Predictions of a model fitted to DFT

ML-r2SCAN run on Ba3LaPd10Rh6 (Fd-3m) finished: lowest principal unscreened plasma frequency = 2.35 eV
ML-HSE06 run on Al₄Te₃ (Pnnm, #58), (0 1 0) surface, from the bulk band edges finished: CBM depth below vacuum = 3.64 eV